* C6 Ca2 Na1 S2 in P-6m2: ML-r²SCAN maximum plasma energy ħω_p 4.2 eV
* Ti2Rh5Sn in Pbam: ML-r²SCAN maximum plasma energy ħω_p 3.0 eV
* Cu4 Fe6 Nb1 Pd6 Zn1 in Pmm2: ML-r²SCAN maximum plasma energy ħω_p 4.3 eV
* Ga2 Pt1 Ru1 Sc6 in R3: ML-r²SCAN maximum plasma energy ħω_p 1.6 eV
* Ca5 In1 Zn4 in P4/mmm: ML-r²SCAN maximum plasma energy ħω_p 5.9 eV
* Ag4 C3 La2 Zn1 in P-4m2: ML-r²SCAN maximum plasma energy ħω_p 4.3 eV
* Fe2 P1 Zn1 in P2₁/c: ML-r²SCAN maximum plasma energy ħω_p 2.1 eV
* Ir2 La2 P4 Ta1 Ti1 Zr2 in Pm: ML-r²SCAN maximum plasma energy ħω_p 2.6 eV
* Au4 Mg2 Sr2 Zn1 in P4/mmm: ML-r²SCAN maximum plasma energy ħω_p 6.1 eV
* B1 Ba2 Bi2 Si2 in C2/m: ML-r²SCAN maximum plasma energy ħω_p 4.5 eV
* La3Sn4 in Immm: ML-r²SCAN maximum plasma energy ħω_p 3.2 eV
* In2 Mo1 Ni9 in P4/mmm: ML-r²SCAN maximum plasma energy ħω_p 2.4 eV
* Mg1 Ni4 P3 Y2 in P-4m2: ML-r²SCAN maximum plasma energy ħω_p 4.0 eV
* Ga5 La4 P2 in C2/m: ML-r²SCAN maximum plasma energy ħω_p 3.1 eV
* Au3 Ba4 Ca2 Zn1 in P-4m2: ML-r²SCAN maximum plasma energy ħω_p 2.6 eV
* As1 Co5 Y5 in C2/m: ML-r²SCAN+rVV10 maximum plasma energy ħω_p 2.0 eV